Estimates for ideal, clean interfaces

## Cu3Au(100)/AlB2(0001) stack
ML-predicted r2SCAN+rVV10 results
work of separation: 3.61 J/m²

## P-62m TaN(11-20) on I41/amd ZrSiO4(110)
ML-predicted r2SCAN+rVV10 results
remark: this method failed a lab check: work of separation
work of separation: 1.18 J/m²

## TaSi2(10-10)/ZnSnP2(110) stack
ML-predicted r2SCAN+rVV10 results
remark: this method failed a lab check: work of separation
work of separation: 2 J/m²

## Ag(100)/ZrC(100) stack
ML-predicted r2SCAN+rVV10 results
work of separation: 1.68 J/m²

## TiH2(101)/MgB9N(01-15) stack
ML-predicted r2SCAN+rVV10 results
remark: this method failed a lab check: work of separation
work of separation: 2.49 J/m²

## Hf2Ge(112)/BeO(0001)A stack
ML-predicted r2SCAN+rVV10 results
remark: this method failed a lab check: work of separation
work of separation: 2.38 J/m²

## ZrW2(100)/Nb3Au(100) stack
ML-predicted r2SCAN+rVV10 results
work of separation: 5.95 J/m²

## Cu(001)/MgF2(100) stack
ML-predicted r2SCAN+rVV10 results
remark: this method failed a lab check: a work of adhesion's change between two substrates
work of separation: 0.36 J/m²

## P42/mnm GeO2(100) on R-3m BaTiF6(11-20)
ML-predicted r2SCAN+rVV10 results
work of separation: 0.26 J/m²

## Zr5Si3(10-11)/Nb(110) stack
ML-predicted r2SCAN+rVV10 results
work of separation: 3.69 J/m²

## Cmcm CaAg(001) on P-3m1 La2O2S(0001)
ML-predicted r2SCAN+rVV10 results
remark: this method failed a lab check: work of separation
work of separation: 0.86 J/m²

## C2/m NbAs2(001) on Pmmn TaNi3(010)
ML-predicted r2SCAN+rVV10 results
work of separation: 4.22 J/m²

## PaIr3(111)/CuAl2(110) stack
ML-predicted r2SCAN+rVV10 results
work of separation: 3.88 J/m²

## Mg(0001)/TiAl3(112) stack
ML-predicted r2SCAN+rVV10 results
work of separation: 1.81 J/m²

## Be(0001)/NiSi(001) stack
ML-predicted r2SCAN+rVV10 results
work of separation: 2.85 J/m²

## CaO(100)/trigonal GeO2(01-11) stack
ML-predicted r2SCAN+rVV10 results
work of separation: 1.29 J/m²